Values estimated by a neural network for possibly hypothetical materials

- SrTiO3/PbSnO3 heterojunction grown on NdScO3(001): an ML model of a dielectric-dependent hybrid + spin-orbit coupling (remark: this method failed a lab check) conduction band offset ΔEc (positive if lower in the first layer) 0.02 eV
- calcium molybdenum nitride (Ca3MoN4) (Pmn2_1, #31), H interstitial (H_i), at the defect's most favorable μ limit: ML-r²SCAN with HSE06 band edges (remark: further charges may be stable) formation energy ΔEf with the Fermi level at the center of the bandgap 1.00 eV
- CoSe4 (R-3): ML-r²SCAN+D4 bulk elastic modulus 51.8 GPa
- amorphous Mg49Si25Al17Ta9 oxide: an ML model of a learned potential volumetric mass density 3.47 g/cm3